None of the values below was calculated or measured; each is a machine-learned estimate of what the named method would yield. Some random noise has been added.

Turning to a layer of Ru(0001) on a substrate of tugarinovite-type MoO2(010) with 9.9 C atoms per square nanometre sandwiched between them (remark: not checked against measurements), the ML-estimated r2SCAN relaxed work of adhesion amounts to 1.5 J/m2.
Note that the ML-estimated r2SCAN work of separation (relaxed, with the impurity staying on whichever surface gives the lower energy) for an interface holding F at 9.5 atoms per nm² between Mg(0001) and TiB(101) (FeB structure) (remark: not checked against measurements) is 2.1 J/m².
For the work of separation of an overlayer of La(111) on Al-ended Ti3AlC2(0001) (312 MAX structure) with a sheet density of 6.6e14 F atoms per cm² at the buried interface (remark: not checked against measurements), ML-estimated r2SCAN yields about 1.20 J/m².
Here the relaxed work of separation (impurity left on the energetically preferred surface) for Au(001) deposited over 6.8e14 Zr atoms per square centimetre on ZrSiO4(101) (zircon structure) (remark: not checked against measurements) is given by ML-estimated r2SCAN as 1.8 J/m².
With ML-estimated r2SCAN+rVV10, the relaxed separation work for Au(111) on TiN(001) (rock salt structure) with a sheet density of 5.6e14 S atoms per cm² where the two meet (remark: this method has passed no lab check, and failed one on pairs that react) is about 1.4 J/m2.
The ML-estimated r2SCAN result for the interfacial work of separation (both surfaces relaxed, impurity retained by the one that binds it more strongly) of the Ag(111)/Zr-ended CaZrO3(010) (orthorhombic perovskite structure) boundary decorated with 1.1e15 atoms/cm² of Cl (remark: not checked against measurements) is 0.5 J/m2.
The ML-estimated r2SCAN value of the film-substrate work of separation (including relaxation, with the impurity remaining on the surface where it is more stable) for the Al3Sc(111)-on-Ta2C(0001) (anti-CdI2 structure) interface carrying 3.7e14 atoms/cm² of F (remark: not checked against measurements) is 2.05 J/m2.
The table lists the ML-estimated r2SCAN relaxed work of separation for the Ta(110)/BeO(11-20) (wurtzite structure) stack with 6.6 atoms/nm² of S between the layers (remark: not checked against measurements) as 0.1 J/m2.
ML-estimated r2SCAN+rVV10 work of separation after relaxation for the interface between Ag(111) and Sr-ended orthorhombic perovskite-type SrHfO3(010) containing B at a coverage of 0.43 ML (remark: this method failed a lab check: a work of adhesion's change between two substrates): 1.6 J/m2.
Using ML-estimated r2SCAN+rVV10, we find that the work of separation (relaxed separated slabs minus the joined interface, per unit area, with the impurity on its preferred side) for the Ce(001)/Ta2C(01-12) (anti-CdI2 structure) boundary decorated with 4.4 atoms of C per square nanometre (remark: this method has passed no lab check, and failed one on pairs that react) is 3.12 J/m².
Using ML-estimated r2SCAN+rVV10, we find that the separation energy per unit area (after relaxation, impurity kept on the side that minimizes the energy) for Tl(0001)/SiO2(001) (α-cristobalite structure) with an amount of F equivalent to 0.83 ML between film and substrate (remark: this method failed a lab check: a work of adhesion's change between two substrates) is 1.7 J/m2.
Estimated relaxed adhesion energy (work per area to split the interface, minimized over which surface keeps the impurity) for Rh(111) in contact with TiO2(101) (rutile structure) across an interface containing 7.0e14 atoms/cm² of S (remark: not checked against measurements) (ML-estimated r2SCAN): 0.1 J/m².
ML-estimated r2SCAN puts the work of separation for K(110) on TaN(110) (rock salt structure) with 6.5 atoms of Al per square nanometre between them (remark: not checked against measurements) at 1.0 J/m².
